Sample: EuAl3Zn4O10. Known ML-estimated total thermal conductivity: 7.5 W/(m K).

# room-temperature ML-estimated total thermal conductivity for CoCsO8S2
value = '2.2 W m⁻¹ K⁻¹'

BNiZr is described by an ML-estimated total thermal conductivity of 14 W/mK.

The ML-estimated thermal conductivity of BiCs3H2Ho2Se5 is 0.412 W/(m K).